Ca2Ru5InSb2 (P4/mbm) / ML-r²SCAN / width of hyperbolic range 0.000 eV
BiLa2Rh2 (P4/mbm, No. 127) / ML-r²SCAN / width of hyperbolic range 0.000 eV